# Learned estimates of DFT results for real and hypothetical materials

We ran ML-r2SCAN+rVV10 on Pca21 PtGeSe(100) on Cmc21 ZrGeTe4(010) (remark: this method failed a lab check) and found that its work of interfacial separation is 0.51 J/m2. We ran ML-r2SCAN+rVV10 on HfO$_{2}$(001) (Pbca) with a TiH$_{2}$(101) overlayer (remark: this method failed a lab check) and found that its work of interfacial separation is 1.61 J/m2. We ran ML-r2SCAN+rVV10 on ScAlN$_{2}$(010) [wurtzite (10-10)] with a WC(11$\bar{2}$0) overlayer (remark: this method failed a lab check) and found that its work of interfacial separation is 2.88 J/m2. When Ba$_{3}$P$_{2}$O$_{8}$(0001) with a ZnSnF$_{6}$(01$\bar{1}$2) overlayer is calculated with ML-r2SCAN+rVV10 (remark: this method failed a lab check), the work of interfacial separation is 0.23 J/m2. We ran ML-r2SCAN+rVV10 on Fm-3m HfN(100) on P21/c MoO2(010), fit 2 (remark: this method failed a lab check) and found that its work of interfacial separation is 2.58 J/m2. We ran ML-r2SCAN+rVV10 on P63/mmc MoSe2(0001) on R-3m RbDyO2(0001) (remark: this method failed a lab check) and found that its work of interfacial separation is 0.32 J/m2. When P63/mmc Er(0001) on P-6m2 WC(10-10) is calculated with ML-r2SCAN+rVV10 (remark: this method failed a lab check), the work of interfacial separation is 4.47 J/m2. When TlBiS$_{2}$(10$\bar{1}$1) with a BAs(111)B overlayer is calculated with ML-r2SCAN+rVV10 (remark: this method failed a lab check), the work of interfacial separation is 1.00 J/m2. When Ca$_{3}$BiN(110) with a Pa(101) overlayer is calculated with ML-r2SCAN+rVV10 (remark: this method failed a lab check), the work of interfacial separation is 1.08 J/m2. When TaP(001) with a CoAl(111) overlayer, fit 2 is calculated with ML-r2SCAN+rVV10 (remark: this method failed a lab check), the work of interfacial separation is 5.24 J/m2. We ran ML-r2SCAN+rVV10 on Hf$_{3}$Si$_{2}$(100) with a PrHg(110) overlayer (remark: this method failed a lab check) and found that its work of interfacial separation is 2.50 J/m2. When Co$_{2}$B(110) with an Y$_{5}$Ge$_{3}$(10$\bar{1}$0) overlayer, fit 4 is calculated with ML-r2SCAN+rVV10 (remark: this method failed a lab check), the work of interfacial separation is 3.91 J/m2. We ran ML-r2SCAN+rVV10 on Ba$_{3}$MgNb$_{2}$O$_{9}$(11$\bar{2}$0) with a ZrTe$_{3}$(10$\bar{1}$) overlayer (remark: this method failed a lab check) and found that its work of interfacial separation is 0.59 J/m2. When ScPt$_{3}$(100) with a Ta$_{2}$AlC(0001) overlayer is calculated with ML-r2SCAN+rVV10 (remark: this method failed a lab check), the work of interfacial separation is 5.85 J/m2. We ran ML-r2SCAN+rVV10 on Sr$_{3}$Ti$_{2}$O$_{7}$(001) with a Hg$_{3}$S$_{2}$Cl$_{2}$(100) overlayer (remark: this method failed a lab check) and found that its work of interfacial separation is 0.81 J/m2. We ran ML-r2SCAN+rVV10 on TiC(100) with a TiB(001) overlayer (remark: this method failed a lab check) and found that its work of interfacial separation is 4.15 J/m2. We ran ML-r2SCAN+rVV10 on Sb$_{2}$Se$_{3}$(100) with a Ca$_{3}$SiO(100) overlayer (remark: this method failed a lab check) and found that its work of interfacial separation is 1.33 J/m2. We ran ML-r2SCAN+rVV10 on CuInSe$_{2}$(110) with an AlN(10$\bar{1}$0) overlayer, fit 2 (remark: this method failed a lab check) and found that its work of interfacial separation is 1.09 J/m2. When Co$_{2}$Al$_{9}$(101) with an Y$_{3}$Ge$_{5}$(011) overlayer, fit 2 is calculated with ML-r2SCAN+rVV10 (remark: this method failed a lab check), the work of interfacial separation is 2.25 J/m2. We ran ML-r2SCAN+rVV10 on P6/mmm AlB2(10-12) on Fm-3m PbS(100) (remark: this method failed a lab check) and found that its work of interfacial separation is 1.10 J/m2. When Sr$_{2}$Sn(100) with a SrTe(100) overlayer is calculated with ML-r2SCAN+rVV10 (remark: this method failed a lab check), the work of interfacial separation is 0.66 J/m2. We ran ML-r2SCAN+rVV10 on Rb$_{2}$SnCl$_{6}$(111) with a KF(100) overlayer (remark: this method failed a lab check) and found that its work of interfacial separation is 0.23 J/m2. We ran ML-r2SCAN+rVV10 on MoSe$_{2}$(0001) with a MgF$_{2}$(110) overlayer (remark: this method failed a lab check) and found that its work of interfacial separation is 0.24 J/m2. We ran ML-r2SCAN+rVV10 on Ti$_{5}$Si$_{3}$(10$\bar{1}$0) with a PtF$_{4}$(010) overlayer (remark: this method failed a lab check) and found that its work of interfacial separation is 6.05 J/m2. When Sn(100) with a NiAs(10$\bar{1}$0) overlayer, fit 3 is calculated with ML-r2SCAN+rVV10 (remark: this method failed a lab check), the work of interfacial separation is 1.14 J/m2. We ran ML-r2SCAN+rVV10 on GeSe(001) with a Re(0001) overlayer (remark: this method failed a lab check) and found that its work of interfacial separation is 2.10 J/m2. When P4/mmm MnPt(110) on F-43m CdTe(100) is calculated with ML-r2SCAN+rVV10 (remark: this method failed a lab check), the work of interfacial separation is 1.59 J/m2. We ran ML-r2SCAN+rVV10 on I41/amd BaCu2O2(001) on F-43m ZnS(100) (remark: this method failed a lab check) and found that its work of interfacial separation is 1.46 J/m2. We ran ML-r2SCAN+rVV10 on Pnma BaH2(011) on R-3m KYS2(10-14) (remark: this method failed a lab check) and found that its work of interfacial separation is 0.76 J/m2. When OsSb$_{2}$(010) with a Ta$_{2}$C(0001) overlayer is calculated with ML-r2SCAN+rVV10 (remark: this method failed a lab check), the work of interfacial separation is 3.19 J/m2. When trigonal GeO$_{2}$(10$\bar{1}$0) with a Pt$_{3}$Ge(101) overlayer is calculated with ML-r2SCAN+rVV10 (remark: this method failed a lab check), the work of interfacial separation is 2.32 J/m2. When Fm-3m SrSe(100) on R-3m Ca2AsI(10-14) is calculated with ML-r2SCAN+rVV10 (remark: this method failed a lab check), the work of interfacial separation is 0.66 J/m2.